crystal, symmetry, method, result
tetragonal Co4Ge3La2Pt, P-4m2, ML-r²SCAN, R(550 nm) 51 %
tetragonal Ca2Cu3O2Sb2, I4/mmm, ML-r²SCAN, imaginary part of the interband dielectric function at 1.25 eV 4.1